# Properties predicted by machine learning for known or invented materials (not calculations)

With ML-r2SCAN+rVV10 with HSE06 band edges, we obtain for L10 NbIr (101) on top of rhombohedral BaSiF$_6$ (10-10) (remark: this method failed a lab check) a Schottky barrier to the conduction band of 3.40 eV.

Calculations on hexagonal Nb$_3$S$_4$ (11-20) on top of tetragonal SnO$_2$ (100) with ML-r2SCAN+rVV10 with HSE06 band edges (remark: this method failed a lab check) yield a Schottky barrier to the conduction band of -0.36 eV.

Calculations on I4/mcm CuAl2(101) on I4/mmm Ba4P2O(001) with ML-r2SCAN+rVV10 with HSE06 band edges (remark: this method failed a lab check) yield a Schottky barrier to the conduction band of 0.16 eV.

Calculations on cubic CoSi (100) on top of tetragonal ZnSnP$_2$ (100) with ML-r2SCAN+rVV10 with HSE06 band edges (remark: this method failed a lab check) yield a Schottky barrier to the conduction band of 1.06 eV.

With ML-r2SCAN+rVV10 with HSE06 band edges, we obtain for P21212 Pd7Se4(100) on Cmc21 Cs2Se3(110) (remark: this method failed a lab check) a Schottky barrier to the conduction band of 0.86 eV.

Calculations on fcc Al (111) on top of cubic NaCl (100) with ML-r2SCAN+rVV10 with HSE06 band edges (remark: this method failed a lab check) yield a Schottky barrier to the conduction band of 2.76 eV.

Calculations on cubic HfW$_2$ (111) on top of monoclinic Ga$_2$O$_3$ (100) with ML-r2SCAN+rVV10 with HSE06 band edges (remark: this method failed a lab check) yield a Schottky barrier to the conduction band of 0.03 eV.

Calculations on L12 CuAu$_3$ (110) on top of cubic TlBr (110) with ML-r2SCAN+rVV10 with HSE06 band edges (remark: this method failed a lab check) yield a Schottky barrier to the conduction band of 0.30 eV.